Task: estimate the ML-r²SCAN result for the (010) surface of MgV2Co3Sb3 (space group Cc).
Answer: ΔE_NH₃* (r2SCAN) -1.40 eV

Task: estimate the ML-RPBE result for a (112) slab of Ti₂CuP₃ (space group P4̄m2, tetragonal).
Answer: RPBE adsorption energy of O -0.66 eV